Surrogate-model predictions

a LaMg(111) (Pm$\bar{3}$m)/Pd$_{2}$Si(0001) (P$\bar{6}$2m) junction was studied in ML-estimated r2SCAN+rVV10, where its work of separation equals 3.01 J/m².
Within ML-estimated r2SCAN+rVV10, an YCu$_{5}$(0001) (P6/mmm)/CaTi$_{2}$O$_{4}$(001) (Cmcm) junction is found to have a work of separation of 2.04 J/m².
an InGaAs$_{2}$(112) (P$\bar{4}$m2) [zincblende (110)]/InAs(110) (F$\bar{4}$3m) junction was studied in ML-estimated r2SCAN+rVV10, where its work of separation equals 1.4 J/m².
a LaCu$_{2}$(0001) (P6/mmm)/AlSb(111)A (F$\bar{4}$3m) junction was studied in ML-estimated r2SCAN+rVV10 (remark: this method failed a lab check: work of separation), where its work of separation equals 1.96 J/m².
Within ML-estimated r2SCAN+rVV10, a Cu$_{2}$SnTe$_{3}$(101) (Imm2)/YOF(01$\bar{1}$2) (R$\bar{3}$m) junction (remark: this method failed a lab check: work of separation) is found to have a work of separation of 0.46 J/m².
Within ML-estimated r2SCAN+rVV10, a Pt(111) (Fm$\bar{3}$m)/LaMg$_{2}$(111) (Fd$\bar{3}$m) junction is found to have a work of separation of 4.29 J/m².
Within ML-estimated r2SCAN+rVV10, Pm-3m ThTe(110) on Pnma CaZrO3(010) (remark: this method failed a lab check: work of separation) is found to have a work of separation of 1.63 J/m².
Pmmn Cu3Sn(001) on Pm-3m K3OI(100) was studied in ML-estimated r2SCAN+rVV10 (remark: this method failed a lab check: work of separation), where its work of separation equals 1.09 J/m².
Within ML-estimated r2SCAN+rVV10, I4/m Ti4O5(101) on P-43m Cu3TaTe4(110) (remark: this method failed a lab check: work of separation) is found to have a work of separation of 1.61 J/m².
Within ML-estimated r2SCAN+rVV10, an YH$_{2}$(111) (Fm$\bar{3}$m)/Co$_{2}$Al$_{9}$(101) (P2$_{1}$/c) junction is found to have a work of separation of 1.87 J/m².
a Ge(100) (Fd$\bar{3}$m)/IrP$_{3}$(100) (Im$\bar{3}$) junction was studied in ML-estimated r2SCAN+rVV10, where its work of separation equals 1.58 J/m².
Within ML-estimated r2SCAN+rVV10, a film of Co(0001) on SiC(10$\bar{1}$0) (4H type) (remark: this method failed its lab check) is found to have a work of separation of 3.33 J/m².
a W(110) (Im$\bar{3}$m)/TiRu(100) (Pm$\bar{3}$m) junction was studied in ML-estimated r2SCAN+rVV10, where its work of separation equals 5.35 J/m².
a La$_{2}$BiO$_{2}$(103) (I4/mmm)/Ti$_{3}$SiC$_{2}$(0001) (P6$_{3}$/mmc) junction was studied in ML-estimated r2SCAN+rVV10, where its work of separation equals 2.65 J/m².
a V$_{3}$Si(100) (Pm$\bar{3}$n)/Ge(111) (Fd$\bar{3}$m) junction was studied in ML-estimated r2SCAN+rVV10 (remark: this method failed a lab check: work of separation), where its work of separation equals 2.94 J/m².
Within ML-estimated r2SCAN+rVV10, a BaSb$_{2}$O$_{6}$(10$\bar{1}$2) (P$\bar{3}$1m)/CaCN$_{2}$(01$\bar{1}$2) (R$\bar{3}$m) junction is found to have a work of separation of 0.97 J/m².
a Nb$_{3}$B$_{4}$(001) (Immm)/CuGaS$_{2}$(101) (I$\bar{4}$2d) junction was studied in ML-estimated r2SCAN+rVV10 (remark: this method failed a lab check: work of separation), where its work of separation equals 2.38 J/m².
Within ML-estimated r2SCAN+rVV10, a Pd$_{7}$Se$_{2}$(100) (P2$_{1}$/c)/Cu(100) (Fm$\bar{3}$m) junction is found to have a work of separation of 2.93 J/m².
an IrO$_{2}$(101) (P4$_{2}$/mnm)/TiAl(110) (P4/mmm) junction was studied in ML-estimated r2SCAN+rVV10, where its work of separation equals 5.2 J/m².
a Co$_{2}$Si(001) (Pnma)/Cu(110) (Fm$\bar{3}$m) junction was studied in ML-estimated r2SCAN+rVV10, where its work of separation equals 3.41 J/m².
Within ML-estimated r2SCAN+rVV10, a film of Fe(110) on CuAl2-structured Ta$_{2}$B(101) (remark: this method has passed no lab check, and failed one on pairs that react) is found to have a work of separation of 4.78 J/m².
a Mo(100) (Im$\bar{3}$m)/LaZn(100) (Pm$\bar{3}$m) junction was studied in ML-estimated r2SCAN+rVV10, where its work of separation equals 3.59 J/m².
Pbcn Mo2C(010) on Im-3m Nb(110) was studied in ML-estimated r2SCAN+rVV10, where its work of separation equals 4.89 J/m².
a HfRu(100) (Pm$\bar{3}$m)/Cu$_{2}$CdSiTe$_{4}$(001) (I$\bar{4}$2m) junction was studied in ML-estimated r2SCAN+rVV10 (remark: this method failed a lab check: work of separation), where its work of separation equals 2.48 J/m².